ML-r2SCAN meta-GGA predicts that the Cu<sub>2</sub>PdS<sub>3</sub>(01-18) surface in R32, #155 has a vacuum work function of 5.6 eV. ML-r2SCAN meta-GGA gives YLuSiPbO6 in Cm an electron band mass of 0.8 mₑ. ML-r²SCAN+rVV10 predicts that the Sr<sub>3</sub>Y<sub>6</sub>Nb<sub>4</sub>Sn<sub>4</sub>O<sub>16</sub>(110) surface in I4/mmm, #139 has a vacuum work function of 3.0 eV. ML-r²SCAN+rVV10 predicts that manganese (110) [Im-3m] with an alumina (0001) [R-3c] overlayer (remark: this method failed a lab check) has a work of separation of 1.8 J m-2.